Surrogate-model predictions

Q: What does ML-predicted r2SCAN+rVV10 give for Fm-3m PrH2(110) on P6422 TaSi2(10-10)?
A: The work of separation is 2.38 J/m².

Task: estimate the ML-predicted r2SCAN+rVV10 result for the LaCu<sub>2</sub>(10-11)/cubic CdS(111)A interface (remark: this method failed a lab check: work of separation).
Answer: work of separation 1.58 J/m²

Q: What does ML-predicted r2SCAN+rVV10 give for Pm-3n Nb3Ge(111) on P63/mmc Sm(0001)?
A: The work of separation is 2.99 J/m².

Task: estimate the ML-predicted r2SCAN+rVV10 result for the Sc<sub>5</sub>Ge<sub>3</sub>(10-10)/hexagonal La(0001) interface.
Answer: work of separation 2.13 J/m²

Task: estimate the ML-predicted r2SCAN+rVV10 result for the NbB<sub>2</sub>(10-11)/Mo<sub>3</sub>B<sub>2</sub>(201) interface.
Answer: work of separation 4.49 J/m²

Task: estimate the ML-predicted r2SCAN+rVV10 result for the Ta<sub>6</sub>S(10-1)/Ti<sub>5</sub>Si<sub>3</sub>(10-10) interface.
Answer: work of separation 4.28 J/m²

Q: What does ML-predicted r2SCAN+rVV10 give for the Sb<sub>2</sub>Se<sub>3</sub>(100)/BiOCl(001) interface?
A: The work of separation is 0.22 J/m².

Task: estimate the ML-predicted r2SCAN+rVV10 result for the Zr<sub>5</sub>Si<sub>3</sub>(10-10)/KPrTe<sub>2</sub>(10-14) interface (remark: this method failed a lab check: work of separation).
Answer: work of separation 1.41 J/m²

Task: estimate the ML-predicted r2SCAN+rVV10 result for the K<sub>3</sub>OI(110)/Gd<sub>2</sub>O<sub>3</sub>(110) interface.
Answer: work of separation 1.47 J/m²

Task: estimate the ML-predicted r2SCAN+rVV10 result for the Zr<sub>5</sub>Te<sub>6</sub>(10-11)/CoAl(110) interface.
Answer: work of separation 1.28 J/m²

Task: estimate the ML-predicted r2SCAN+rVV10 result for P6222 NbSi2(0001) on Pm-3m VTc(111).
Answer: work of separation 4.54 J/m²

Q: What does ML-predicted r2SCAN+rVV10 give for C2/m TaSb2(10-1) on P63/mmc MoTe2(0001) (remark: this method failed a lab check: work of separation)?
A: The work of separation is 0.33 J/m².

Task: estimate the ML-predicted r2SCAN+rVV10 result for the Ta<sub>2</sub>N(0001)/Ga(001) interface.
Answer: work of separation 3.62 J/m²

Task: estimate the ML-predicted r2SCAN+rVV10 result for the AlGaAs<sub>2</sub>(100) [zincblende (110)]/Na<sub>2</sub>PtO<sub>2</sub>(010) interface.
Answer: work of separation 0.81 J/m²

Task: estimate the ML-predicted r2SCAN+rVV10 result for the TiAl(101)/Ru(10-10) interface.
Answer: work of separation 5.17 J/m²

Q: What does ML-predicted r2SCAN+rVV10 give for the BaZnOS(001)/GaSb(100) interface?
A: The work of separation is 0.59 J/m².

Task: estimate the ML-predicted r2SCAN+rVV10 result for the BaCu<sub>2</sub>S<sub>2</sub>(100)/BaSnO<sub>3</sub>(100) interface.
Answer: work of separation 1.49 J/m²

Task: estimate the ML-predicted r2SCAN+rVV10 result for the VTc(100)/NiAs(10-10) interface.
Answer: work of separation 3.91 J/m²

Q: What does ML-predicted r2SCAN+rVV10 give for the ScAl<sub>3</sub>(111)/Ta<sub>2</sub>Ni(110) interface?
A: The work of separation is 4.51 J/m².

Q: What does ML-predicted r2SCAN+rVV10 give for the TmAu(100)/ThSe(100) interface?
A: The work of separation is 1.82 J/m².

Q: What does ML-predicted r2SCAN+rVV10 give for the GeSe(100)/PtO<sub>2</sub>(100) interface?
A: The work of separation is 1.79 J/m².

Q: What does ML-predicted r2SCAN+rVV10 give for the Ti<sub>2</sub>Se(010)/LaMg(110) interface?
A: The work of separation is 2.06 J/m².

Task: estimate the ML-predicted r2SCAN+rVV10 result for the NbRh<sub>3</sub>(100)/Zr<sub>3</sub>Te(110) interface.
Answer: work of separation 5.21 J/m²

Task: estimate the ML-predicted r2SCAN+rVV10 result for Pm-3m PrHg(110) on Fm-3m BaTe(100) (remark: this method failed a lab check: work of separation).
Answer: work of separation 0.69 J/m²

Task: estimate the ML-predicted r2SCAN+rVV10 result for the hexagonal NbN(10-11)/TiH<sub>2</sub>(101) interface.
Answer: work of separation 3.1 J/m²

Q: What does ML-predicted r2SCAN+rVV10 give for the NiSi<sub>2</sub>(111)/cubic ZnS(110) interface (remark: this method failed a lab check: work of separation)?
A: The work of separation is 0.74 J/m².

Task: estimate the ML-predicted r2SCAN+rVV10 result for the CuScO<sub>2</sub>(10-10)/BP(110) interface.
Answer: work of separation 1.14 J/m²

Task: estimate the ML-predicted r2SCAN+rVV10 result for a Cd(0001) coating on WO<sub>2</sub>(111) (remark: this method has passed no lab check, and failed one on pairs that react).
Answer: work of separation 1.04 J/m²

Task: estimate the ML-predicted r2SCAN+rVV10 result for I4/mmm TiAl3(001) on Im-3m Na(100).
Answer: work of separation 1 J/m²

Q: What does ML-predicted r2SCAN+rVV10 give for the Sb<sub>2</sub>Te(0001)/δ-NbN(100) interface?
A: The work of separation is 0.83 J/m².

Q: What does ML-predicted r2SCAN+rVV10 give for the Co<sub>2</sub>MnGe(100)/RuO<sub>2</sub>(110) interface?
A: The work of separation is 3.29 J/m².

Task: estimate the ML-predicted r2SCAN+rVV10 result for the AlInP<sub>2</sub>(100) [zincblende (110)]/ZnAl<sub>2</sub>Te<sub>4</sub>(100) interface.
Answer: work of separation 0.24 J/m²